Properties predicted by machine learning for possibly hypothetical materials (not simulated directly):

Crystal; Functional; Remark; Result
BaxPb1−xSnO3 (x = 0.5)/YInO3 heterostructure, coherently strained to (001)-oriented BaSn0.5Ti0.5O3; an ML model of a dielectric-dependent hybrid + spin-orbit coupling; this method failed a lab check; valence band lineup (Ba0.5Pb0.5SnO3 measured from YInO3) -0.10 eV
LaScO3/BaxCa1−xSnO3 (x = 0.5) heterostructure, coherently strained to (001)-oriented SrZr0.25Sn0.75O3; an ML model of a dielectric-dependent hybrid + spin-orbit coupling; this method failed a lab check; valence band lineup (LaScO3 measured from Ba0.5Ca0.5SnO3) 0.72 eV
LaYO3/PbSnxTi1−xO3 (x = 0.25) heterostructure, coherently strained to (001)-oriented SrHf0.5Sn0.5O3; an ML model of a dielectric-dependent hybrid + spin-orbit coupling; this method failed a lab check; valence band lineup (LaYO3 measured from PbSn0.25Ti0.75O3) -0.92 eV
Ba0.5Sr0.5Hf0.5Sn0.5O3/SrxPb1−xHfO3 (x = 0.5) heterostructure, coherently strained to (001)-oriented BiYO3; an ML model of a dielectric-dependent hybrid + spin-orbit coupling; this method failed a lab check; valence band lineup (Ba0.5Sr0.5Hf0.5Sn0.5O3 measured from Sr0.5Pb0.5HfO3) -1.16 eV